{"compound": "La₃GaSb₃P₂O₃", "space_group": "Pm", "method": "ML-r2SCAN+rVV10", "400–700 nm absorption cross section per volume of a sphere in water in the small-particle limit [μm²/μm³]": 9.9}